Learned estimates of DFT results for known or invented materials:

| compound | space group | case | functional | remark | result |
|---|---|---|---|---|---|
| Cu2ZnSnSe3S | P1 | (001) surface | ML-r²SCAN+rVV10 | - | surface formation energy 0.51 J/m2 |
| (1 1 2)-oriented Y2Ti3IrGe4 surface | P4mm | - | ML-r2SCAN meta-GGA | - | r²SCAN adsorption energy of F -2.67 eV |
| KSmSe4 | P21 | - | ML-DD-r²SCANH | 4f levels left out | estimated electronic band gap 1.62 eV |
| amorphous Si36Ba33Sr31 oxide | - | - | ML-r2SCAN meta-GGA | a learned potential made the glass | total dielectric constant (electronic + ionic) 11.8 |
| (0 1 0)-oriented Cd4NiBi4Pt3 surface | Pnma | - | ML-r²SCAN+rVV10 | - | surface formation energy 0.83 J/m2 |
| Cu(Li) alloy at 850 K | - | - | ML-r2SCAN meta-GGA | - | free energy of solute segregation to grain boundaries -0.23 eV |
| PbReO3F3 | R3 | neutral O monovacancy, O-rich conditions | ML-r2SCAN meta-GGA | - | defect formation enthalpy ΔH_f 3.87 eV |
| NiC4ONbH7Cl | C2/m | (010) surface, from the bulk band edges | ML-HSE06 hybrid DFT | - | VBM depth below vacuum 5.76 eV |
| Ba3PtS2 | I4/mmm | - | ML-r2SCAN meta-GGA | - | high-frequency dielectric constant 5.86 |
| C11Na10Br2O5 | P-1 | - | ML-r²SCAN+rVV10 | - | hole effective mass 6.7 m_e |
| (1 1 2)-oriented Fe2Pd2Ir2ZnAl surface | P-4m2 | - | ML-r2SCAN meta-GGA | - | E_vac − E_F 4.85 eV |
| Sc5ZrCu4 | P4/mmm | - | ML-r2SCAN meta-GGA | - | Drude plasma frequency 3.85 eV |
| MnNb2O6 | P42/mnm | at 300 K | ML-r²SCAN+U | - | lattice thermal conductivity without isotope scattering 4.6 W m⁻¹ K⁻¹ |
| non-crystalline Zr0.6Y0.4O1.62N0.12 | - | - | ML-r²SCAN+rVV10 | a learned potential made the glass | density 5.35 g/cm³ |
| La2WO5(O2) | Pnma | - | ML-r²SCAN+rVV10 | - | CBM effective mass 3.4 m_e |
| Ba(110) on Mo2C(110) (ζ-Fe2N structure) | - | - | ML-r²SCAN+rVV10 | this method failed a lab check | work of interfacial separation per unit area 2.17 J/m2 |
| Zr2AlGe3 | Amm2 | Zr migration by the vacancy mechanism, path: the easiest | ML-r²SCAN on a learned potential's paths | - | migration energy 2.46 eV |
| GeMo4PbN8 | Aem2 | - | ML-r2SCAN meta-GGA | - | shear modulus 89 GPa |
| Ag2ZnGeSe2S2 | C2 | substitutional Sb impurity at the S site | an ML model of the study of a defect (r²SCAN+rVV10, against HSE06's band edges) | further charges may be stable | formation energy of the defect with the Fermi level at mid-gap, under growth conditions that favour it 1.38 eV |
| Si–TaGaO4 interface | - | - | ML-r²SCAN with hybrid band edges | a learned potential made the glass; this method failed a lab check | electron barrier height 0.75 eV |
| (1 0 1)-oriented BaPt2Ga4 surface | Immm | - | ML-RPBE | - | oxygen adsorption energy calculated with the RPBE functional -0.49 eV |
| non-crystalline Te74Sb12Ge9Se5 | - | - | ML-r²SCAN+D3 | a learned potential made the glass | form. energy 0.05 eV/atom |
| Si–BN interface | - | - | ML-r²SCAN with hybrid band edges | a learned potential made the glass; this method failed a lab check | electron barrier height 2.66 eV |
| ZrInSn | Cmcm | - | ML-r2SCAN meta-GGA | - | compression modulus 89 GPa |